Machine-learning estimates, not calculations

| Crystal | Theory | Remark | Work of separation [J/m²] |
|---|---|---|---|
| ZrSi2-type HfGe$_{2}$(021) on top of fcc Pd(110) | surrogate r2SCAN+rVV10 | - | 4 |
| body-centered tetragonal In(101) on top of hexagonal YCu$_{5}$(10$\bar{1}$0) | surrogate r2SCAN+rVV10 | - | 2.1 |
| hcp Os(10$\bar{1}$1) on top of tetragonal W$_{5}$Si$_{3}$(110) | surrogate r2SCAN+rVV10 | - | 6 |
| K(110)/fluorite-structured ThO$_{2}$(110) stack | surrogate r2SCAN+rVV10 | this method failed a lab check: a work of adhesion's change between two substrates | 0.5 |
| orthorhombic Bi$_{2}$GeO$_{5}$(100) on top of orthorhombic SrBi$_{2}$Ta$_{2}$O$_{9}$(100) | surrogate r2SCAN+rVV10 | - | 2.3 |
| hexagonal LaBr$_{3}$(10$\bar{1}$0) on top of corundum-type Mg$_{4}$Nb$_{2}$O$_{9}$(0001) | surrogate r2SCAN+rVV10 | - | 0.4 |
| scheelite CaWO$_{4}$(101) on top of orthorhombic YCuS$_{2}$(100) | surrogate r2SCAN+rVV10 | - | 0.7 |
| hexagonal Zr$_{5}$Si$_{3}$(10$\bar{1}$0) on top of bcc Nb(110) | surrogate r2SCAN+rVV10 | - | 4.5 |
| hexagonal ScB$_{2}$(0001) on top of orthorhombic MoO$_{3}$(100) | surrogate r2SCAN+rVV10 | this method failed a lab check: work of separation | 5.1 |
| hexagonal C(0001) on top of CsCl-type HoHg(111) | surrogate r2SCAN+rVV10 | - | 1 |
| P6/mmm MgB2(0001) on Fm-3m YH2(111) | surrogate r2SCAN+rVV10 | - | 3.2 |
| I4/mcm Nb5Si3(101) on I-43m Pd16S7(110) | surrogate r2SCAN+rVV10 | - | 3.9 |
| tetragonal Nb$_{5}$Se$_{4}$(110) on top of tetragonal FePt(100) | surrogate r2SCAN+rVV10 | - | 2.4 |
| cubic LuMg(110) on top of chalcopyrite ZnSnSb$_{2}$(110) | surrogate r2SCAN+rVV10 | this method failed a lab check: work of separation | 1.9 |
| cubic Mo$_{3}$Ga(110) on top of bcc Mo(100) | surrogate r2SCAN+rVV10 | - | 5.4 |
| tetragonal Ba$_{2}$Nb$_{5}$O$_{9}$(001) on top of cubic LaSb(100) | surrogate r2SCAN+rVV10 | - | 0.8 |
| tetragonal Y$_{2}$BiO$_{2}$(001) on top of cubic Na$_{2}$S(111) | surrogate r2SCAN+rVV10 | this method failed a lab check: work of separation | 0.6 |
| cubic SrO(100) on top of chalcopyrite AgAlTe$_{2}$(103) | surrogate r2SCAN+rVV10 | - | 0.5 |
| hexagonal BaAg$_{5}$(0001) on top of fcc Co(111) | surrogate r2SCAN+rVV10 | - | 2.4 |
| P-6m2 MoC(11-20) on R-3m B6O(01-12) | surrogate r2SCAN+rVV10 | this method failed a lab check: work of separation | 4.7 |
| fcc Pt(110) on top of tetragonal BaSrTi$_{2}$O$_{6}$(100) [perovskite (110)] | surrogate r2SCAN+rVV10 | this method failed a lab check: work of separation | 1.7 |
| cubic LaS(100) on top of hexagonal PtSn(10$\bar{1}$1) | surrogate r2SCAN+rVV10 | - | 2.1 |
| orthorhombic FeP$_{2}$(010) on top of orthorhombic SrCaSn(001) | surrogate r2SCAN+rVV10 | - | 1.5 |
| tetragonal CoSn$_{2}$(100) on top of cubic LaRh$_{2}$(111) | surrogate r2SCAN+rVV10 | - | 2.4 |
| Pm-3m PrHg(110) on I4/mcm Cr5B3(101) | surrogate r2SCAN+rVV10 | - | 3.2 |
| P42/mnm V8N(100) on Fm-3m LaBi(100) | surrogate r2SCAN+rVV10 | - | 2.3 |
| P63/mmc Be(0001) on Pm-3n V3Si(100) | surrogate r2SCAN+rVV10 | - | 3.4 |
| anti-ThCr2Si2-type Gd$_{2}$BiO$_{2}$(001) on top of hexagonal AuSn(0001) | surrogate r2SCAN+rVV10 | - | 2.6 |
| I4/mmm Tb2O2Te(102) on Pnma Ba3GeO(010) | surrogate r2SCAN+rVV10 | - | 1 |
| tetragonal Pt$_{3}$Ge(112) on top of cubic ScPd$_{3}$(110) | surrogate r2SCAN+rVV10 | - | 3.6 |
| Fm-3m VH2(110) on Fddd Sc2Te3(001) | surrogate r2SCAN+rVV10 | this method failed a lab check: work of separation | 1.3 |
| Pm-3m VTc(100) on Ibam SiSe2(010) | surrogate r2SCAN+rVV10 | this method failed a lab check: work of separation | 2.4 |